Q: What does ML-r²SCAN give for SrYNiTe$_3$ (Cmcm, #63)?
A: The shear modulus is 18.0 GPa.

Task: estimate the ML-r²SCAN result for Zn in W at 800 K.
Answer: free energy of segregation to grain boundaries -0.89 eV

Task: estimate the ML-r²SCAN result for the (10-11) surface of Mg2PtAl (P63/mmc).
Answer: work function 3.47 eV

Task: estimate the ML-r2SCAN+rVV10 result for the Pt$_3$Sn (111)/CaTiO$_3$ (001) interface (remark: this method failed a lab check).
Answer: work of separation 0.90 J/m²

Task: estimate the ML-r²SCAN result for Sc$_2$HfB$_6$ (P6/mmm, #191).
Answer: plasma frequency 5.16 eV

Q: What does ML-r2SCAN with HSE06 band edges give for the Fe/diamond (001) interface (remark: this method failed a lab check)?
A: The electron barrier is 4.09 eV.

Task: estimate the ML-HSE result for spinel HgAl$_2$S$_4$.
Answer: electronic permittivity 6.40

Task: estimate the ML-r²SCAN result for the (111) surface of AgAu4Zn2Al (P4/mmm).
Answer: surface energy 0.95 J/m2

Q: What does ML-r2SCAN+rVV10 with HSE06 band edges give for tetragonal Cu$_2$WS$_4$ (001) on top of orthorhombic Sc$_2$Te$_3$ (001)?
A: The valence offset (film less substrate) is -1.92 eV.

Task: estimate the ML-HSE result for Ca2CdP2 (P-3m1).
Answer: electronic permittivity 7.94

Task: estimate the ML-r2SCAN and r2SCAN+rVV10 result for Ag$_2$CdGeTe$_4$ (I$\bar{4}$2m, #121).
Answer: electronic permittivity 12.0

Q: What does ML-r2SCAN+rVV10 give for melt-quenched amorphous Ge$_{18}$S$_{32}$Sn$_{50}$ (remark: a learned potential made the glass)?
A: The formation energy is -0.11 eV/atom.

Task: estimate the ML-r2SCAN and r2SCAN+rVV10 result for Ba$_{10}$P$_3$H$_2$N$_3$ (P$\bar{1}$, #2).
Answer: electronic permittivity 7.11

Q: What does ML-HSE06+SOC give for the In$_{0.4375}$Al$_{0.5}$Ga$_{0.0625}$As–Al$_{0.5625}$Ga$_{0.4375}$As heterointerface, coherently strained to (001)-oriented GaAs (remark: this method failed a lab check)?
A: The electron barrier from the first layer into the second is 0.24 eV.

Task: estimate the ML-GGA-PBEsol result for the Mg$_2$Sc$_7$(021) surface (C2/m, #12).
Answer: work function 3.43 eV

Task: estimate the ML-r2SCAN+D3 result for melt-quenched amorphous As$_{23}$Ge$_6$S$_{52}$Te$_{19}$ (remark: a learned potential made the glass).
Answer: formation energy -0.05 eV/atom

Q: What does ML-r2SCAN+rVV10 give for 2L 3R-PdS$_2$ (remark: this method failed a lab check)?
A: The work of separation is 0.400 J/m².

Task: estimate the ML-r2SCAN+rVV10 result for Sr$_2$PN$_3$ (Cmce, #64).
Answer: hole mass 1.11 m_e

Task: estimate the ML-r²SCAN result for amorphous Si45Sr33N19Lu3 oxynitride with 15% N (remark: a learned potential made the glass).
Answer: static dielectric constant 9.7

Task: estimate the ML-r²SCAN result for MgGaAlSi10O24 (P1).
Answer: electronic permittivity 2.20

Task: estimate the ML model of a dielectric-dependent hybrid+SOC result for SrHf0.5Ti0.5O3/BaTiO3 on PrScO3(001) (remark: this method failed a lab check).
Answer: electron barrier from the first layer into the second -1.02 eV

Q: What does ML-r2SCAN+rVV10 with HSE06 band edges give for monolayer antimonene on NbN(100) (remark: this method failed a lab check)?
A: The electron barrier is 0.53 eV.

Task: estimate the ML-r2SCAN+rVV10 with HSE06 band edges result for rhombohedral RbIO$_3$ (11$\bar{2}$0) on top of trigonal AgScSe$_2$ (10$\bar{1}$0).
Answer: valence offset (film less substrate) -2.49 eV

Task: estimate the ML-r2SCAN+rVV10 result for the NiAl (110)/MgTiO$_3$ (10$\bar{1}$4) interface (remark: this method failed a lab check).
Answer: work of separation 0.97 J/m²

Task: estimate the ML-r²SCAN result for a neutral Ge vacancy in Cu2UTa3Ge6 (P63/mcm) (Ge-rich).
Answer: formation energy 1.23 eV

Q: What does ML-r²SCAN give for the KAu$_3$Te$_4$(310) surface (Pm$\bar{3}$n, #223)?
A: The work function is 4.73 eV.

Task: estimate the ML-r2SCAN with HSE06 band edges result for the YPd$_3$/SiGe (110) interface (remark: this method failed a lab check).
Answer: electron barrier 0.73 eV

Q: What does ML-r²SCAN give for the Sc$_2$BeSi$_3$(10$\bar{1}$3) surface (P6/mmm, #191)?
A: The surface energy is 1.34 J/m2.

Task: estimate the ML-r2SCAN+rVV10 with HSE06 band edges result for Tl(0001) on BaSO4(100) (baryte structure).
Answer: electron barrier 2.78 eV

Q: What does ML-r²SCAN give for Sn2O(PO4)2 (Pnma)?
A: The static dielectric constant is 7.2.

Task: estimate the ML-r2SCAN with HSE06's shift result for melt-quenched amorphous P$_{18}$In$_{44}$Te$_{38}$ (remark: a learned potential made the glass; this method failed a lab check).
Answer: predicted Tauc gap 0.55 eV

Task: estimate the ML-HSE06+SOC result for the In$_{0.1875}$Ga$_{0.8125}$As$_{0.1875}$Sb$_{0.8125}$–Al$_{0.0625}$Ga$_{0.9375}$Sb heterointerface, coherently strained to (110)-oriented InAs (remark: this method failed a lab check).
Answer: electron barrier from the first layer into the second 0.34 eV